Estimated by a model fitted to DFT

crystal; space group; system; theory; pair binding energy (positive = bound) for (S_O–Mn_i)••• formed from S_O× + Mn_i••• [eV]
hafnium oxide (HfO2); No. 29; Mn at an interstitial site complexed with a S atom occupying an O lattice site; estimated HSE; 0.64